At the ML-r²SCAN, without spin-orbit coupling, over all directions level, Na$_2$CaSnSe$_4$ [C2/c] shows a CBM effective mass of 0.38 m0.

According to ML-r²SCAN, NaC6O2Br4 [P21/c] has a CBM effective mass of 4.3 m0.

According to ML-r²SCAN+rVV10, C$_{10}$H$_6$F$_4$O$_4$ [P2$_1$/c] has a CBM effective mass of 4.8 m0.

At the ML-r²SCAN+rVV10 level, Te$_7$F$_8$O$_5$ [C2/c] shows a CBM effective mass of 1.78 m0.

According to ML-r²SCAN+rVV10, without spin-orbit coupling, over all directions, LuCuZn2S4 [R3m] has a CBM effective mass of 0.66 m0.

At the ML-r²SCAN+U+rVV10 level, Cs$_2$NaUBr$_6$ [Fm$\bar{3}$m] shows a CBM effective mass of 1.48 m0.

According to ML-r²SCAN+U, Rb$_2$MnU$_3$O$_{12}$ [R$\bar{3}$m] has a CBM effective mass of 6.1 m0.

At the ML-HSE06 with spin-orbit coupling where it matters, over all directions level, SrInGeH [P3m1] shows a CBM effective mass of 0.170 m0.

According to ML-r²SCAN, K2ZrV2O8 [P-3] has a CBM effective mass of 2.51 m0.

At the ML-r²SCAN level, ErScSe$_3$O$_{12}$ [R$\bar{3}$c] shows a CBM effective mass of 1.01 m0.

At the ML-r²SCAN level, V$_2$AsPO$_{10}$ [I4mm] shows a CBM effective mass of 4.8 m0.

According to ML-r²SCAN+U, NaSi(SB$_4$)$_2$ [Cmcm] has a CBM effective mass of 0.60 m0.

At the ML-r²SCAN level, breathing pyrochlore LiGaCr$_4$O$_8$ shows a CBM effective mass of 1.30 m0.

According to ML-r²SCAN, Zn$_2$Si$_5$O$_{12}$ [P2$_1$2$_1$2$_1$] has a CBM effective mass of 0.55 m0.

According to ML-r²SCAN, Ag$_2$HgSiS$_4$ [I$\bar{4}$2m] has a CBM effective mass of 0.188 m0.

At the ML-r²SCAN+rVV10 level, Tl4USe5 [I4/m] shows a CBM effective mass of 8.7 m0.

According to ML-r²SCAN, EuZr(BO3)2 [R-3] has a CBM effective mass of 1.56 m0.

According to ML-r²SCAN, NaHg$_2$BS$_4$ [P31m] has a CBM effective mass of 0.239 m0.

At the ML-r²SCAN+U+rVV10 level, RbCu2CrCl8 [P-1] shows a CBM effective mass of 11.9 m0.

According to ML-r²SCAN+rVV10, C$_{12}$H$_{18}$I$_6$O [C2/c] has a CBM effective mass of 2.27 m0.

According to ML-r²SCAN+U+rVV10, Cs$_2$VBr$_5$F [I4mm] has a CBM effective mass of 8.7 m0.

At the ML-HSE level, CaV$_3$O$_8$ [P$\bar{1}$] shows a CBM effective mass of 3.2 m0.

According to ML-r²SCAN+rVV10, MnNpCl$_6$ [R$\bar{3}$] has a CBM effective mass of 13.4 m0.

At the ML-r²SCAN+rVV10 level, MnGa$_2$Cl$_8$ [C2/m] shows a CBM effective mass of 0.71 m0.

According to ML-r²SCAN+rVV10, Bi$_4$Tl$_9$Ga$_3$S$_{24}$ [Pm] has a CBM effective mass of 0.45 m0.

According to ML-r²SCAN, Zn5I2O12 [P1] has a CBM effective mass of 0.34 m0.

According to ML-r²SCAN+U+rVV10, cesium tetrabromomanganate (Cs$_2$MnBr$_4$) [P2$_1$/m] has a CBM effective mass of 0.44 m0.

According to ML-r²SCAN, KRbLu$_2$Cr$_4$O$_{16}$ [Pm] has a CBM effective mass of 6.6 m0.

According to ML-r²SCAN+rVV10, Ca(SCN)2·2H2O [Pnma] has a CBM effective mass of 2.48 m0.

At the ML-r²SCAN+rVV10 level, RbTlCu$_2$Cl$_6$ [R$\bar{3}$] shows a CBM effective mass of 0.66 m0.

At the ML-r²SCAN+rVV10 level, strontium tungsten oxide (SrWO$_4$) [C2/c] shows a CBM effective mass of 2.16 m0.

At the ML-r²SCAN level, Cs2CuCl2F6 [P21] shows a CBM effective mass of 25.6 m0.